| crystal | symmetry | case | method | remark | result |
|---|---|---|---|---|---|
| Sc2In9Au | P4/mmm, no. 123 | - | ML-DFT-r2SCAN | - | cohesive energy with SOC 2.9 eV/atom |
| copper chromium disulfide | R3m, no. 160 | - | ML-DFT-r2SCAN | - | lattice vibrational free energy at 100 K 38 meV per atom |
| CuBiSe2 | R3m | - | ML-DFT-r2SCAN | - | μ0M 0.01 T |
| Sr3SnSeS3 | R3m | - | ML-DFT-r2SCAN | - | mean phonon frequency 141 cm-1 |
| Nb5AlTe5 | Pm | - | ML-DFT-r2SCAN | - | cohesive energy with SOC 4.7 eV/atom |
| ordered Ba0.5Sr0.5Pd2In | P-6m2, no. 187 | - | ML-DFT-r2SCAN | - | total density of states (TDOS) at EF 0.47 per eV per atom |
| B9H30C8O7 | P-3m1, no. 164 | - | ML-r²SCAN+rVV10 | - | me* along c 2.0 m₀ |
| TaTl5Br2Cl4O2 | P3m1 | - | ML-r²SCAN+rVV10 | - | zero-point energy 26 meV per atom |
| BaSrNBr | R-3m, no. 166 | - | ML-r²SCAN+rVV10 | - | Debye temperature from the first moment of the phonon density of states 281 K |
| YMg2Ag2 | C2/m | - | ML-DFT-r2SCAN | - | minimum unscreened plasma frequency 4.1 eV |
| ordered TlTa0.5Nb0.5O3 | R3, no. 146 | - | ML-DFT-r2SCAN | - | me* along c 1.5 m₀ |
| CsCuZrSe3 | P2_1/m, no. 11 | - | ML-r²SCAN+rVV10 | - | energy separation ΔE to the next valence band 0.36 eV |
| SrRhZnGa2 | P4/mmm | - | ML-DFT-r2SCAN | - | ρλ 19 ×10⁻¹⁶ Ω m² |
| NiPb2F6 | C2/m, no. 12 | - | ML-r²SCAN shifted to the HSE06 gap + spin-orbit coupling | - | α_direct at λ = 589 nm 0 per μm |
| cesium hexafluoroantimonate | Cmme, no. 67 | - | ML-r²SCAN+rVV10 shifted to the HSE06 gap | - | nc(589 nm) 1.4 |
| Ca6AuN3Br2 | P-3m1, no. 164 | - | ML-DFT-r2SCAN | - | energy separation ΔE to the next valence band 0.00 eV |
| C4H12B10O4 | P23, no. 195 | - | ML-r²SCAN+rVV10 and r²SCAN | - | intensity of the strongest IR band 922 km/mol |
| CaSc6BiSbSe3 | C2221 | - | ML-r²SCAN+rVV10 | - | solar absorptance αs (opaque) 57 % |
| Sr2AlGa2 | C2/m, no. 12 | - | ML-DFT-r2SCAN | - | shear-wave speed cs 2.5 km s⁻¹ |
| orthorhombic MoO3(100) contacted by monoclinic TaSe3(001) | - | - | ML-r²SCAN+rVV10 with HSE06 band edges | this method failed a lab check | ΦBp 2.9 eV |
| VCo5 | Cmmm, no. 65 | - | ML-DFT-r2SCAN | - | plasmonic figure of merit −ε′/ε″ at 633 nm 0.1 |
| Fe3CoB3 | C2/m, no. 12 | - | ML-DFT-r2SCAN | - | elastic stiffness C33 425 GPa |
| Mn3WO6 | R-3, no. 148 | (01-12) surface, from the bulk band edges | ML-DFT-HSE06 | - | electron affinity χ 2.7 eV |
| HfV3Cu4 | P4/mmm | - | ML-DFT-r2SCAN | - | imaginary part of the interband dielectric function at 0.5 eV 63 |
| Zr12TaMn4Te28 | Cm, no. 8 | - | ML-r²SCAN+rVV10 | - | minimum unscreened plasma frequency 0.6 eV |
| CaAg2Au9 | R-3m | - | ML-DFT-r2SCAN | - | VLT (10 nm film) 38 % |
| Mg4TeH4SeO12 | P2_1/c, no. 14 | - | ML-r²SCAN shifted to the HSE06 gap | - | birefringence Δn at 589 nm 0.024 |
| Ca4As2O | I-42d, no. 122 | - | ML-DFT-r2SCAN | - | polaron-renormalised hole mass 0.8 m₀ |
| Sc3AmO6 | R-3, no. 148 | - | ML-DFT-r2SCAN | - | valence-band density-of-states effective mass 11 m₀ |
| CaN18 | P-62m, no. 189 | - | ML-r²SCAN+rVV10 | - | elastic stiffness C33 32 GPa |
| Ba5OsRuO10 | C222_1, no. 20 | - | ML-r²SCAN shifted to the HSE06 gap | - | birefringence Δn at 589 nm 0.3 |
| MnIn2Ag6Te5S5 | P2_1/c, no. 14 | - | ML-r²SCAN+rVV10 | - | logarithmic volume derivative of the magnetic moment 0.2 |